1. ZrPd3 on a GaAs (001) substrate: ML-DFT (r2SCAN) interfacial energy 1.05 J/m2
2. Y5Si3 on InAlAs2(110): ML-DFT (r2SCAN) interfacial energy -0.83 J/m2